Estimates, from a fitted model

For each compound: ML-estimated static relative permittivity; ML-estimated total thermal conductivity [W/(m K)]; ML-estimated Youngs modulus [GPa]; ML-estimated compression modulus [GPa]; ML-estimated shear modulus [GPa]
TlBa2HoCu2Se7 | 16.9 0.53 55 42 22.0
Ti1.47V0.53O3 | 21.3 5.1 210 200 80
Si3Mn5O11 | 9.3 3.09 135 130 54
SrFe2SiP2O10 | 8.5 2.02 123 90 50.0
Ca2MnSi2O7 | 10.4 2.31 96 100 37.9
Sr0.9Zn0.1H2 | 9.5 2.67 61 38 25.3
Sr1.9Ca0.1TiO4 | 46.7 2.40 193 140 77
RbDySe2 (#166) | 10.8 2.19 60 40 24.3